1. interface between ScPd3 and Si(111): ML-r2SCAN meta-GGA interfacial energy γ 0.02 J m⁻²
2. Mo2C on CdZnTe2(001): ML-r2SCAN meta-GGA interfacial energy γ 1.69 J m⁻²
3. Mg on AlGaN2(10-10): ML-r2SCAN meta-GGA interfacial energy γ 0.11 J m⁻²
4. interface between WIr3 and AlN(10-10): ML-r2SCAN meta-GGA interfacial energy γ 3.01 J m⁻²
5. interface between Hf2Ga and InP(110): ML-r2SCAN meta-GGA interfacial energy γ -0.23 J m⁻²
6. interface between Pd2B and AlGaN2(000-1): ML-r2SCAN meta-GGA interfacial energy γ 1.67 J m⁻²
7. LaZn4 on GaN(0001): ML-r2SCAN meta-GGA interfacial energy γ 1.10 J m⁻²
8. interface between Nb3In and AlGaN2(000-1): ML-r2SCAN meta-GGA interfacial energy γ 0.24 J m⁻²
9. interface between TiZn3 and SiGe(001): ML-r2SCAN meta-GGA interfacial energy γ 0.63 J m⁻²
10. Cd on InP(110): ML-r2SCAN meta-GGA interfacial energy γ 0.52 J m⁻²
11. interface between PtBi2 and Si(110), with Bi segregated at the interface: ML-r2SCAN meta-GGA interfacial energy γ 0.71 J m⁻²
12. interface between RuAl and SiGe(001): ML-r2SCAN meta-GGA interfacial energy γ 0.51 J m⁻²
13. Ti2N on diamond(001): ML-r2SCAN meta-GGA interfacial energy γ 3.63 J m⁻²
14. CoSi2 on β-Ga2O3(-201): ML-r2SCAN meta-GGA interfacial energy γ -0.14 J m⁻²
15. interface between Cd and InAlAs2(001): ML-r2SCAN meta-GGA interfacial energy γ 0.50 J m⁻²
16. interface between LaPd5 and 3C-SiC(110): ML-r2SCAN meta-GGA interfacial energy γ 1.21 J m⁻²
17. interface between Y5Sn3 and Ge(111): ML-r2SCAN meta-GGA interfacial energy γ -0.33 J m⁻²
18. interface between Ca2N and CdS(0001): ML-r2SCAN meta-GGA interfacial energy γ -2.42 J m⁻²
19. interface between Zr2Ag and N-terminated diamond(001): ML-r2SCAN meta-GGA interfacial energy γ 1.14 J m⁻²
20. interface between ZrRu and InGaAs2(110): ML-r2SCAN meta-GGA interfacial energy γ 0.51 J m⁻²
21. interface between TiNi3 and BP(001): ML-r2SCAN meta-GGA interfacial energy γ 1.39 J m⁻²
22. interface between V3Ge and BP(001): ML-r2SCAN meta-GGA interfacial energy γ 1.33 J m⁻²
23. interface between TiS and 6H-SiC(0001): ML-r2SCAN meta-GGA interfacial energy γ 1.65 J m⁻²
24. interface between PdIn and AlAs(001): ML-r2SCAN meta-GGA interfacial energy γ 0.86 J m⁻²
25. HfSi2 on InAlP2(001): ML-r2SCAN meta-GGA interfacial energy γ -0.08 J m⁻²
26. Lu5Si3 on Si(001), with segregated Pd: ML-r2SCAN meta-GGA interfacial energy γ 0.53 J m⁻²
27. Ti3Pt on AlGaSb2(110): ML-r2SCAN meta-GGA interfacial energy γ 0.48 J m⁻²
28. interface between LaCu2 and GaP(001): ML-r2SCAN meta-GGA interfacial energy γ -1.23 J m⁻²
29. Pt3In on AlGaAs2(110): ML-r2SCAN meta-GGA interfacial energy γ 0.07 J m⁻²
30. interface between Nb3Ir and InGaAs2(110): ML-r2SCAN meta-GGA interfacial energy γ 0.90 J m⁻²
31. CoSi2 on GaN(000-1): ML-r2SCAN meta-GGA interfacial energy γ 1.41 J m⁻²
32. TiZn3 on GaN(000-1): ML-r2SCAN meta-GGA interfacial energy γ 0.33 J m⁻²